Crystal	Symmetry	System	Method	Phonon frequency below which 90% of the heat is carried [cm-1]
ordered Mg₀.₅Zn₀.₅GeAs₂	I-4, no. 82	temperature: 300 K	ML-r²SCAN	99